Predictions of a model fitted to DFT:

compound	space group	theory	estimated band gap with spin-orbit coupling [eV]
monoclinic HfCoSi₂O₇	C2	ML-r2SCAN+U	3.72
Mg4Ge2Si5	P2/m	ML-r²SCAN	0.00
orthorhombic intermetallic Mn₁₂IrGa₃	Pmmm	ML-r²SCAN	0.00
tetragonal Pt₉In₂Sb (platinum indium antimonide)	P4/mmm	ML-r²SCAN	0.00
Cs4ZnAl3Zr3O12(PO4)	P1	ML-r²SCAN	4.66
Tl2PdBr4Cl2	C2/m	ML-r2SCAN+rVV10	0.64
tetragonal intermetallic Sc₆AuSn	P4/mmm	ML-r²SCAN	0.00
cubic CsNbCoH₆ (cesium niobium cobalt hydride)	F4̄3m	ML-HSE	1.37
MgSiHg2B2As8	I-4	ML-HSE	1.10
orthorhombic intermetallic Ba₂PtMg₆Zn	Cmm2	ML-r²SCAN	0.00
tetragonal LaNiRhSb₂ (lanthanum nickel rhodium antimonide)	P4/nmm	ML-r²SCAN	0.00
Mg2FeCu	P4/mmm	ML-r²SCAN	0.00
monoclinic Bi₂CuTiO₆ (bismuth copper titanium oxide)	P2₁/c	ML-r2SCAN+U	1.55
trigonal Mg₃CrNp₂O₉ (magnesium chromium neptunium oxide)	P3̄m1	ML-r²SCAN	0.26
LiCdAlTe3	C222	ML-r2SCAN+rVV10	2.03
tetragonal intermetallic Ba₂Pt₃Sn₄Ni	P4̄m2	ML-r²SCAN	0.00